compound  symmetry  system  method  remark  result
tetragonal La2W2N5  P4/mmm, #123  V_N×, under nitrogen-rich conditions  ML-DFT-r2SCAN  -  defect formation energy 1.89 eV
CrB-type NiB(010)/LuPaO4(11-1) (P2/c) interface  -  -  ML-r2SCAN+rVV10 with HSE06 band edges  this method failed a lab check  electron barrier 1.51 eV
Hf(0001)/AlF3(01−12)  -  -  ML-r2SCAN+rVV10 with HSE06 band edges  -  electron barrier 2.77 eV
a-C–H (97 at.% C and 3 at.% H, ρ = 3.468 g/cm³)  -  -  ML-r2SCAN+rVV10  a learned potential made the glass  Young's modulus 723 GPa
Sm2GeB2O8  Pbcn  -  ML-r2SCAN, quasi-harmonic to first order  -  mean linear thermal expansion at 300 K by r2SCAN 5.8 10⁻⁶/K
a-Al0.47Hf0.27Zr0.26O1.765  -  -  ML-DFT-r2SCAN  a learned potential made the glass  static dielectric constant 15.5
cubic Cs2SnPb4O3  Fm-3m, #225  -  ML-HSE06, on the structure from r2SCAN+rVV10  -  electronic permittivity in HSE06 7.76
tetragonal Cu2MoS4  I-42m, #121  (001) facet  ML-r2SCAN+rVV10  -  ionization potential 5.97 eV